ML-r2SCAN meta-GGA predicts that MgHf₄C₄ (P2/m) has a cohesive energy of 7.23 eV/atom.
ML-r2SCAN meta-GGA gives RbZr₄Ta₂N₉ (Amm2) a cohesive energy of 6.60 eV/atom.